According to ML-r²SCAN+U, hexagonal Ca3Mn(SeO4)2(OH)6·3H2O (P6_3/mmc, No. 194) has a modulus of elasticity in shear of 27 GPa.
According to ML-DFT (r2SCAN), a-SiO2 with a largely disordered AgZr overlayer (remark: a learned potential made the glass; this method failed a lab check) has an EWF of 3.7 eV.
According to ML-DFT (r2SCAN), cubic Tm3InO6 (Ia-3, No. 206) (temperature: 300) has an isotope-pure κph at T = 300 K, averaged over directions (BTE, r2SCAN) of 12 W/mK.
At the ML-DFT (r2SCAN) level, orthorhombic V5W4Se16 (Pmma, No. 51) shows a plasma energy ħω_p of 0.7 eV.
According to ML-r²SCAN with hybrid band edges, amorphous Hf2Ta2O9 on GaN (remark: a learned potential made the glass; this method failed a lab check) has a conduction band offset (Hf2Ta2O9 minus GaN) of 1.5 eV.
At the ML-DD-RSH-CAM level, Mo on V's site in CaVO2(SeO3)F (I-4m2) (remark: further charges may be stable) shows a (+1/0) donor level above the valence band of 4.0 eV.
According to ML-r²SCAN+rVV10, non-crystalline 68.1B2O3·23SrO·8.8Y2O3 (remark: a learned potential made the glass) has a Young modulus of 56 GPa.
At the ML-DFT (r2SCAN) level, a neutral O vacancy in rhombohedral HgZr(SbO3)2 (R-3, No. 148) (O-rich chemical potentials) shows an energy of formation of 3.3 eV.
According to ML-DFT (r2SCAN), monoclinic ZrTi2Mn6S12 (Pc, No. 7) has a formation energy from the elements of -1.3 eV/atom.
According to ML-r²SCAN with HSE06 band edges, C on N's site in YLu2N3 (P-3m1) (remark: further charges may be stable) has an acceptor ionization energy (0/-1) of 0.6 eV.
At the ML-r²SCAN with HSE06 band edges level, ZnSe(001) covered by Ca2N (remark: this method failed a lab check) shows a Schottky barrier height for electrons of 0.4 eV.
At the ML-HSE06 + SOC level, a Hg0.5Mg0.5S/In0.4375Ga0.5625As heterostructure, strained to GaAs0.6875Sb0.3125 (001) (remark: this method failed a lab check) shows a valence-band edge of Hg0.5Mg0.5S above that of In0.4375Ga0.5625As of -1.3 eV.
According to ML-DFT (r2SCAN), amorphous SiO2/HfO2 with an oxide layer of Te (remark: a learned potential made the glass; this method failed a lab check; the HfO2 is largely crystalline) has a threshold voltage shift ΔVth of -0.91 V.
According to ML-HSEsol, trigonal Sr3Cu2Cd2As4 (P-3m1, No. 164) has a static relative permittivity of 17.
According to ML-DFT (r2SCAN), tetragonal GaAl3As2S2 (P-4m2, No. 115) has a high-frequency dielectric constant ε∞ of 7.0.
According to ML-DFT (r2SCAN), the (1 0 -1) surface of monoclinic SrMgCoOSe2 (P2_1/m, No. 11) (from the bulk band edges) has an ionization potential (IP) of 4.8 eV.
At the ML-r²SCAN with HSE06 band edges level, Mg on the Ga site in tetragonal CuGa2AsS2 (I-4m2, No. 119) (remark: further charges may be stable) shows an acceptor ionization energy (0/-1) of 0.1 eV.
According to an ML model of the study of adsorption in HSE06+D4 (starting from r²SCAN's structures), the (1 0 1) surface of monoclinic SrAs2O4 (C2/m, No. 12) has an adsorption energy ΔE_H calculated with HSE06+D4 of 1.3 eV.
According to ML-HSE06 + SOC, a CdS0.875Te0.125/Al0.5625Ga0.4375As0.5Sb0.5 heterostructure, strained to GaAs0.125Sb0.875 (001) (remark: this method failed a lab check) has a conduction-band edge of Al0.5625Ga0.4375As0.5Sb0.5 above that of CdS0.875Te0.125 of 0.8 eV.
According to ML-r²SCAN with HSE06 band edges, Si(100) covered by MgCu2, with segregated Sb (remark: this method failed a lab check) has a Schottky barrier height for electrons of 0.3 eV.
At the ML-r²SCAN with HSE06 band edges level, Ge(100) covered by YZn12 (remark: this method failed a lab check) shows a Schottky barrier height for electrons of 0.4 eV.
According to ML-DFT (r2SCAN), the (111) surface of Cu3Au8Ga2 (P2/m) has a workfunction of 4.8 eV.
At the ML-DFT (r2SCAN) level, the (0 1 0) surface of orthorhombic NaGaS2 (Pna2_1, No. 33) (from the bulk band edges) shows an ionization potential (IP) of 6.2 eV.
At the ML model of the study of adsorption in HSE06+D4 (starting from r²SCAN's structures) level, the (001) surface of CaYNiS3 (Cmcm) shows an adsorption energy ΔE_H calculated with HSE06+D4 of -0.1 eV.